Machine-learning estimates, not calculations

rhombohedral lanthanum aluminum oxide in R-3c, rhombohedral, Feᵢ–Ti_La pair by ML-estimated hybrid DFT (HSE06) -> Eb (Ti_La⁻ + Feᵢ⁰ → (Ti_La-Feᵢ)⁻, energy cost of separating the pair) 1.07 eV
diamond (carbon), Fᵢ–Mg_C pair by ML-estimated hybrid DFT (HSE06) -> Eb (Mg_C²⁻ + Fᵢ⁻ → (Mg_C-Fᵢ)³⁻, energy cost of separating the pair) -1.09 eV